Compound, Space group, System, Theory, Remark, Result
Ta(110) on Al-ended AlB2(0001) (aluminium diboride structure), -, -, ML-r2SCAN+rVV10, this method failed a lab check, work of interfacial separation per unit area 4.59 J/m2
ordered PbZr0.6Ti0.4O3, Cmm2, -, ML-r²SCAN, -, estimated energy band gap 2.81 eV
Ge3Ag7, C2/m, -, ML-r²SCAN, -, Drude plasma energy ħΩ_p 5.96 eV
Ga2Te3, C2/c, -, ML-r²SCAN, -, ΔE_f -0.37 eV/atom
Al7Tl8Ga16BAs32, P-62m, -, ML-r²SCAN, -, high-frequency relative permittivity 12.9
GaAs0.375P0.5Sb0.125/InxGa1−xAs (x = 0.5) heterojunction on a (001) InP substrate, -, -, ML-HSE06 with spin–orbit coupling, this method failed a lab check, conduction band lineup (In0.5Ga0.5As measured from GaAs0.375P0.5Sb0.125) -0.43 eV
VTi gate electrode on a-ZrO2, -, -, ML-r²SCAN, a learned potential made the glass, unrelaxed interfacial separation energy per unit area 4.49 J/m2
Pnnm FeSe2(101)/Fd-3m Ge(100) junction, -, -, ML-r2SCAN+rVV10 with HSE06 band edges, -, valence band lineup (FeSe2 measured from Ge) -0.76 eV
melt-quenched amorphous Ni56H22Si13O9 (ρ = 2.503 g/cm³), -, -, ML-r2SCAN+rVV10, a learned potential made the glass, E 159 GPa
Sr0.5Pb0.5TiO3/PbSn0.75Ti0.25O3 on LSAT(001), -, -, an ML model of a dielectric-dependent hybrid with spin–orbit coupling, this method failed a lab check, valence band lineup (Sr0.5Pb0.5TiO3 measured from PbSn0.75Ti0.25O3) 0.46 eV
(10-10)-oriented AlTh4N3 surface, P6_3/mmc, -, ML-r²SCAN, -, surface energy 1.21 J/m2
P4_2/mnm MgF2(110)/P-3m1 La2O2Se(01-11) junction, -, -, ML-r2SCAN+rVV10 with HSE06 band edges, -, valence band lineup (MgF2 measured from La2O2Se) -5.41 eV
melt-quenched amorphous Al2O3-SiO2-Y2O3-TiO2 (molar ratio 44.8:30.4:15.2:9.6), -, -, ML-r²SCAN, a learned potential made the glass, formation energy -3.23 eV/atom
RbLuO2, R-3m, -, ML-r²SCAN, -, static k value 14.0
CuAl3O5, Pmn2_1, temperature: 300, ML-r²SCAN, -, "κ_L (avg., isotopically pure, 300 K, r2SCAN-BTE) 8.5 W m⁻¹ K⁻¹"
ZrFe2Sb2P14, C2/c, -, ML-r²SCAN, -, static k value 31.3
melt-quenched amorphous Si55Se21In16Te8, -, -, ML-r2SCAN with HSE06's shift, a learned potential made the glass; this method failed a lab check, estimated optical gap E_opt from Tauc extrapolation 0.91 eV
Bi(0001) in contact with O-terminated delafossite-type PtCoO2(0001), -, -, ML-r2SCAN+rVV10, this method failed a lab check, work of interfacial separation per unit area 1.55 J/m2
melt-quenched amorphous Si0.92Ti0.08O1.41N0.4, -, -, ML-HSE, a learned potential made the glass, estimated energy gap including band tails 3.41 eV
BaAl2Te2Se2, Cccm, -, ML-r²SCAN, -, electronic contribution to the dielectric constant from r2SCAN 5.34
CdSr11Al4O16F4, P422, -, ML-r²SCAN, -, static k value 16.2
P4_2/mnm MgF2(110) covered by Fm-3m NiSi2(111), -, -, ML-r2SCAN+rVV10, this method failed a lab check, interface separation energy 0.41 J/m2
Ba2Sr2La4Se5O5, P2_1/c, native Se interstitial, ML-r2SCAN with HSE06 band edges, further charges may be stable, trap level E_t − E_v (0/−1) 2.02 eV
C8H4B2S6, P21/c, -, ML-r2SCAN+rVV10, -, hole effective mass m_p* 4.0 m0